Throughout this document, values are a machine-learned model's estimates of what the named functional would produce, not calculations or measurements. Some random noise has been added.

The estimated HSE number for the binding energy of the added interstitial of the nitrogen interstitial bound to a single As3V defect in diamond cubic Si (Fd-3m, No. 227) (remark: all defects neutral) is 1.7 eV.
The entry for the Li/Si(111) heterointerface hosting interstitial aluminum (remark: an idealized interface) records the estimated r²SCAN segregation energy per dopant atom as -1.82 eV.
We report the estimated HSE stepwise interstitial binding energy for the defect in Ge made by adding one titanium atom in an interstitial position to the dopant-decorated vacancy Al4V (remark: all defects neutral) as about 2.5 eV.
For the (Fe_Ge–Mg_Ge) defect complex in Ge, the complex binding energy (isolated defects minus complex) for neutral defects expected from estimated HSE is 1.2 eV.
With exchange and correlation described by estimated r²SCAN, the interfacial dopant segregation energy for antimony at a site normally held by Ge located at the Ge(001)/La₅Si₃ (relaxed from COD 1531377) boundary (remark: an idealized interface) is -1.28 eV.
We report the estimated HSE association energy (isolated defects minus complex) for neutral defects for Br on N's site next to O on N's site in h-BN (P63/mmc) as 2.66 eV.
Question: For Ir (fcc) on Si(111) with interstitial platinum at the interface (remark: an idealized interface), what is the segregation energy (energy change on moving the dopant from inside the semiconductor to its most stable interface site) in estimated r²SCAN? Answer: about -2.76 eV.
For an extra sulfur atom between lattice sites sitting between the Hf₂Pd film and the Si(001) surface (remark: an idealized interface), estimated r²SCAN gives the bulk-to-interface segregation energy as about -3.19 eV.
Our estimated HSE estimate of the association energy (neutral defects, positive if bound) for the V(Al)–B(Al) pair in alpha-Al2O3 is 1.2 eV.
